Na2Hf(BO3)2 in R-3
functional: ML-r2SCAN meta-GGA
m_e*: 0.77 m_e

V₂₄PbSr₁₁O₇₂ in Pm, No. 6
functional: ML-r2SCAN meta-GGA
m_e*: 12.6 m_e

PrErTe3 in P63mc
functional: ML-r2SCAN meta-GGA
m_e*: 0.53 m_e

C₂₀H₁₂CuTi₃O₃ in P1̄, No. 2
functional: ML-r²SCAN+rVV10
m_e*: 9.2 m_e

VSrSbO₆ in P3̄1c, No. 163
functional: ML-r2SCAN meta-GGA
m_e*: 1.37 m_e

Th2InCu4AgCl16 in P-1
functional: ML-r²SCAN+rVV10
m_e*: 1.94 m_e

Sn₂Cd₂AsP₃ in C2, No. 5
functional: ML-r2SCAN meta-GGA
m_e*: 0.063 m_e

BiY₃O₃ in C2/m, No. 12
functional: ML-r2SCAN meta-GGA
m_e*: 2.20 m_e

GdKSe₂ in R3̄m, No. 166
functional: ML-r²SCAN+rVV10
m_e*: 0.64 m_e

NiSnB₂O₆ in R3̄, No. 148
functional: ML-r²SCAN+U
m_e*: 0.80 m_e

C₁₆H₂₀N₂O₂ in P1, No. 1
functional: ML-r²SCAN+rVV10
m_e*: 5.1 m_e

K₂TeI₂Br₄ in C2/m, No. 12
functional: ML-r²SCAN+rVV10
m_e*: 0.54 m_e